Machine-learning estimates, not calculations

Crystal  Symmetry  System  Method  Remark  Result
3C-silicon carbide  F$\bar{4}$3m  pair made of a fluorine interstitial defect and a manganese substitutional on silicon  ML-estimated HSE06 hybrid DFT  shallow levels aren't counted  charge-state transition level (+1/+2) referenced to the VBM 0.39 eV
C-type scandia  -  pair made of a hydrogen interstitial defect and a carbon substitutional on scandium  ML-predicted HSE06 hybrid DFT  shallow levels aren't counted  charge-state transition level (-4/-2) referenced to the VBM 5.12 eV
monoclinic zirconium dioxide  -  pair made of a sodium substitutional on zirconium and a carbon substitutional on oxygen  estimated HSE06 hybrid DFT  shallow levels aren't counted  charge-state transition level (-3/-2) referenced to the VBM 3.88 eV
diamond cubic silicon  -  pair made of substitutional tin and substitutional oxygen  surrogate HSE06 hybrid DFT  shallow levels aren't counted  charge-state transition level (0/+1) referenced to the VBM 0.51 eV
o-hafnia  Pca2$_1$  pair made of a copper interstitial defect and an arsenic substitutional on oxygen  estimated HSE06 hybrid DFT  shallow levels aren't counted  charge-state transition level (-2/0) referenced to the VBM 5.04 eV
wurtzite AlN  P63mc  P on N's site next to S on N's site  ML-estimated HSE06 hybrid DFT  shallow levels aren't counted  charge-state transition level (+2/+3) referenced to the VBM 0.22 eV
alpha-aluminum oxide  -  pair made of a zirconium substitutional on aluminum and a lithium substitutional on aluminum  ML-HSE06 hybrid DFT  shallow levels aren't counted  charge-state transition level (0/+1) referenced to the VBM 0.85 eV
anatase TiO2  I41/amd  Al on Ti's site next to Mo on Ti's site  estimated HSE06 hybrid DFT  shallow levels aren't counted  charge-state transition level (+1/+2) referenced to the VBM 0.57 eV